Machine-learning estimates, not calculations

At the surrogate r²SCAN+rVV10 level, SiGe(110)/Rb2Se(110) shows a work of separation W_sep of 0.8 J m-2. At the surrogate r²SCAN+rVV10 level, Hf3Si2(110)/Ba3W2O9(01-12) (remark: this method failed a lab check: work of separation) shows a work of separation W_sep of 1.99 J m-2. According to surrogate r²SCAN+rVV10, V3S(100)/Ca3PN(100) (remark: this method failed a lab check: work of separation) has a work of separation W_sep of 2.27 J m-2. According to surrogate r²SCAN+rVV10, Sr(10-10)/SrCuAs(0001) (remark: this method failed a lab check: work of separation) has a work of separation W_sep of 1.25 J m-2. At the surrogate r²SCAN+rVV10 level, the Au(111)/Na2O(110) interface (remark: this method failed a lab check: a work of adhesion's change between two substrates) shows a work of separation W_sep of 0.91 J m-2. At the surrogate r²SCAN+rVV10 level, Ag(110)/hexagonal CdS(10-10) (remark: this method failed a lab check: work of separation) shows a work of separation W_sep of 1.01 J m-2. According to surrogate r²SCAN+rVV10, In(110)/WP2(010) has a work of separation W_sep of 1.34 J m-2. At the surrogate r²SCAN+rVV10 level, NbSb2(20-1)/Ni2Si(001) shows a work of separation W_sep of 2.36 J m-2.